Zn on the Cu site (Zn_Cu) in AgCuZnSiSe₄ (I-4) was studied in ML-r2SCAN+rVV10 with HSE06 band edges (remark: further charges may be stable), where its (+1/0) defect level above the top of the valence band equals 1.54 eV. Migration of the Zn vacancy in Zn₄Se₃O (P-43m) (ion charge: 2, path: the easiest) was studied in ML-r2SCAN on a learned potential's paths, where its migration energy equals 0.83 eV.